Compound & Symmetry & Theory & Remark & Result \\
\hline
Ta$_{6}$RhSb & P4/mmm & ML-r²SCAN & - & absorption of a small sphere in water (400 to 700 nm) 10.9 μm²/μm³ \\
Nd$_{6}$Bi$_{2}$AsSe$_{3}$ & C2/m & ML-r2SCAN+rVV10 & - & sunlight absorbed by an opaque piece 61.5 % \\
ruthenium aluminide on a gallium nitride (10$\bar{1}$0) substrate & - & ML-r2SCAN with HSE06 band edges & this method failed a lab check & hole barrier 2.03 eV \\
Im-3m Cs(110) on Fm-3m Cu(100), fit 4 & - & ML-r2SCAN+rVV10 & - & contact potential -2.51 eV \\
Sc$_{3}$Al$_{3}$Zn$_{4}$Ga$_{6}$Pd$_{2}$ & P$\bar{4}$2m & ML-r²SCAN & - & plasmonic quality −ε1/ε2 at 633 nm 0.09 \\
C$_{16}$H$_{19}$ClO$_{2}$ & P1 & ML-r2SCAN+SOC & - & r2SCAN gap with the coupling 3.69 eV \\
tetragonal tin dioxide (100)/orthorhombic InSbS$_{3}$ (001) & - & ML-r2SCAN+rVV10 & - & interface dipole 0.64 eV \\
Sc7Tl3N2 & Cmmm & ML-r²SCAN & - & formation energy with spin-orbit coupling -1.05 eV/atom \\